A fitted model's guesses (not calculations).

We ran ML-r2SCAN+U on a (112) slab of Mg14O16TiV in P4/mmm (from the bulk band edges) and found that its ionization energy is 2.5 eV.
We ran ML-HSE06 on a (001) slab of O20Rb7Ti8 in P2_1/m (from the bulk band edges) and found that its ionization energy is 4.7 eV.
When a (114) slab of Ba3InP3 in I4_1/amd (from the bulk band edges) is calculated with ML-HSE06, the ionization energy is 3.3 eV.
We ran ML-HSE06 on the (061) surface of NaLuCdW2O9 in Cmcm (from the bulk band edges) and found that its ionization energy is 8.2 eV.
We ran ML-HSE06 on a (100) slab of yttrium orthoborate (YBO3) in Pmn2_1 (from the bulk band edges) and found that its ionization energy is 7.2 eV.
When the (101) surface of PdO2 in Pnnm (from the bulk band edges) is calculated with ML-HSE06, the ionization energy is 8.0 eV.
When a (10-11) slab of Dy6IrO12 in R-3 (from the bulk band edges) is calculated with ML-r2SCAN (remark: 4f levels left out), the ionization energy is 6.1 eV.
We ran ML-r2SCAN on a (001) slab of CCaFSc in P4/nmm (from the bulk band edges) and found that its ionization energy is 2.2 eV.
When a (001) slab of BaRbS4Ta in Pnma (from the bulk band edges) is calculated with ML-r2SCAN+rVV10, the ionization energy is 5.0 eV.
When the (101) surface of C13H6CrO5 in C2 (from the bulk band edges) is calculated with ML-HSE06, the ionization energy is 6.4 eV.
We ran ML-HSE06 on a (10-1) slab of BiCdIO2 in P2_1/m (from the bulk band edges) and found that its ionization energy is 6.5 eV.
When the (11-1) surface of CaB2S4O16 in C2/c (from the bulk band edges) is calculated with ML-r2SCAN, the ionization energy is 9.5 eV.
When a (10-1) slab of monoclinic silver(I) carbonate (from the bulk band edges) is calculated with ML-r2SCAN, the ionization energy is 5.1 eV.
We ran ML-HSE06 on the (010) surface of MgAu2S2 in C222 (from the bulk band edges) and found that its ionization energy is 6.4 eV.
We ran ML-HSE06 on a (010) slab of P3PbPr in Pna2_1 (from the bulk band edges) (remark: 4f levels left out) and found that its ionization energy is 4.5 eV.
When the (1-10) surface of Al2Ga2Si3O12 in P1 (from the bulk band edges) is calculated with ML-r2SCAN, the ionization energy is 8.4 eV.
When a (131) slab of F2NbP in Cmc2_1 (from the bulk band edges) is calculated with ML-HSE06, the ionization energy is 6.1 eV.
When a (110) slab of IrO6SbTi in P4_2nm (from the bulk band edges) is calculated with ML-r2SCAN, the ionization energy is 6.3 eV.
We ran ML-HSE06 on a (101) slab of CuF6GaK in Pnma (from the bulk band edges) and found that its ionization energy is 8.2 eV.
We ran ML-r2SCAN on the (111) surface of BiGaO3 in Amm2 (from the bulk band edges) and found that its ionization energy is 6.3 eV.
When a (110) slab of Hf2InPd2Sb in I-42d (from the bulk band edges) is calculated with ML-r2SCAN+rVV10, the ionization energy is 4.3 eV.
When a (11-1) slab of ordered Cs0.25Rb0.75TlO2 in C2/c (from the bulk band edges) is calculated with ML-r2SCAN, the ionization energy is 4.2 eV.
We ran ML-r2SCAN on a (100) slab of silicon dioxide (SiO2) in Pnma (from the bulk band edges) and found that its ionization energy is 9.8 eV.
We ran ML-HSE06 on a (110) slab of BiLaO6Sc2 in Imm2 (from the bulk band edges) and found that its ionization energy is 5.9 eV.